formula & space group & system & functional & remark & result \\
\hline
thallium cobalt scandium fluoride (TlCoScF6) & C2/m & - & ML-r2SCAN+U & - & estimated band gap Eg 4.0 eV \\
AlAs0.375P0.625/AlAs0.25P0.75 on GaAs(110) & - & - & ML-HSE06 with spin–orbit coupling & this method failed a lab check & hole barrier from the first layer into the second layer 0.0 eV \\
Zn(10-10)–single-layer GaTe interface & - & - & ML-r2SCAN+rVV10 with HSE06 band edges & this method failed a lab check & n-type Schottky barrier height 0.7 eV \\
ordered W0.5Mo0.5S2 & P-6m2 & Cu at an interstitial site (Cu_i) & ML-r2SCAN+rVV10 with HSE06 band edges & further charges may be stable & (+1/0) donor level above the valence band 1.2 eV \\